# Estimates from a network trained on simulations for materials that may not exist (not calculations)

Q: What does ML-r2SCAN give for the (001) face of Zn3CdAg2Tl2As4Se12 (#5)?
A: The ionization energy is 5.23 eV.

Task: estimate the ML-r2SCAN result for the (10-1) surface of Ca2SnSi3O9 (P-1).
Answer: ionization energy 5.74 eV

Q: What does ML-r2SCAN+rVV10 give for the (0001) face of W8Cd3Se16 (#164)?
A: The ionization energy is 4.91 eV.

Q: What does ML-r2SCAN give for the (021) face of RuInNiLaO6 (#5)?
A: The ionization energy is 4.38 eV.

Q: What does ML-r2SCAN+rVV10 give for the (112) surface of LiIn4Al3As6Te2 (P-4m2)?
A: The ionization energy is 5.33 eV.

Q: What does ML-r2SCAN give for the (101) face of WLuO4Br (#129)?
A: The ionization energy is 7.42 eV.

Task: estimate the ML-r2SCAN+U+rVV10 result for the (110) face of TeSb2O4 (#135).
Answer: ionization energy 5.56 eV

Task: estimate the ML-r2SCAN result for the (101) face of AgLaZnO3 (#62).
Answer: ionization energy 4.88 eV

Task: estimate the ML-r2SCAN+rVV10 result for the (001) face of Sc3BiS6 (#11).
Answer: ionization energy 5.75 eV

Q: What does ML-r2SCAN+U+rVV10 give for the (10-1) face of SnTi3O8 (#3)?
A: The ionization energy is 8.02 eV.

Q: What does ML-r2SCAN give for the (110) face of Al2CdSiAs4 (#31)?
A: The ionization energy is 5.44 eV.

Task: estimate the ML-r2SCAN+rVV10 result for the (110) face of La2Sr3Si3O12 (#230).
Answer: ionization energy 4.45 eV

Task: estimate the ML-r2SCAN result for the (301) face of B2Te2Pb6S7 (#88).
Answer: ionization energy 4.96 eV

Task: estimate the ML-r2SCAN result for the (010) face of ZrTiO4 (#26).
Answer: ionization energy 7.98 eV

Q: What does ML-r2SCAN+rVV10 give for the (001) face of H2GeCO (#24)?
A: The ionization energy is 6.16 eV.

Q: What does ML-PBEsol give for the (310) face of Pb2GeO5 (#36)?
A: The ionization energy is 6.33 eV.